Estimates, from a fitted model

Columns: ML-estimated room-temperature thermal conductivity [W/(m K)]; ML-estimated Debye temperature θ_D [kelvin]; ML-estimated linear expansion coefficient [10⁻⁶/K]; ML-estimated bulk modulus B [gigapascals]
Mg3Si2Te6 is 1.94 190 14.5 31.1
ZnSiP0.92As1.08 is 11.2 390 6.1 85
La1 O1 Se1 V1 is 3.19 270 12.6 80
Li2HfMoO6 is 2.87 470 14.4 111
Hf1 Mg1 is 28.8 260 12.8 66
Yb0.02MgSi0.98Sn0.02N2O0.03 is 16.6 850 4.3 179
Li1 Mg1 Zn1 is 70 360 29.6 39.3
GeMgAs2 [I-42d] is 8.3 300 5.2 63
Hg0.9SZn0.1 is 0.76 160 7.9 54
Dy1 In1 O3 is 9.1 410 7.9 165
tetragonal MgHg0.4Cd1.6ZnTe4 [No. 82] is 1.14 180 6.2 40.9
Cs4 I2 O1 is 0.474 98 33.6 12.2
monoclinic In1 O4 Sb1 [No. 12] is 23.1 460 4.5 180
orthorhombic Rb1 Te1 Tl1 [No. 62] is 0.54 120 28.7 16.0
Sr1 Te3 Ti1 is 0.51 170 20.4 35.5
Sb0.3Bi0.7SI is 0.67 140 22.5 23.0
EuMn4As12 is 2.29 320 14.1 76
Na1 O7 Ta1 Te2 is 1.45 300 14.4 46.8
Sr3Dy4O9 is 1.97 380 9.3 117
CuCr0.5Sn1.5S4 is 1.08 280 11.2 65
Cl2 H1 K1 is 1.74 230 38.9 15.1
Na1 O8 Sm1 W2 is 2.54 320 10.6 106
cubic Cd0.26Mn0.74Te [No. 216] is 2.18 150 4.0 37.4
La1.5Dy0.5Sn2O7 is 2.67 480 8.4 187